Crystal  Theory  Remark  Density [g cm⁻³]
amorphous Ni85Y8P7  ML-r²SCAN  a learned potential made the glass  8.20